- Si channel with an a-Ge0.6Si0.4O2 dielectric: ML-r2SCAN with hybrid band edges (remark: a learned potential made the glass; this method failed a lab check) conduction band offset (Ge0.6Si0.4O2 minus Si) 1.52 eV
- amorphous P0.8Lu0.2O2.3 on GaN: ML-r2SCAN with hybrid band edges (remark: a learned potential made the glass; this method failed a lab check) conduction band offset (P0.8Lu0.2O2.3 minus GaN) 4.57 eV
- 3C-SiC channel with an a-GaO0.33N0.78 dielectric: ML-r2SCAN with hybrid band edges (remark: a learned potential made the glass; this method failed a lab check) conduction band offset (Ga1O0.33N0.78 minus 3C-SiC) -0.01 eV
- GaN channel with an a-Ta0.7Ho0.3O2.2 dielectric: ML-r2SCAN with hybrid band edges (remark: a learned potential made the glass; this method failed a lab check; 4f levels left out) conduction band offset (Ta0.7Ho0.3O2.2 minus GaN) 1.50 eV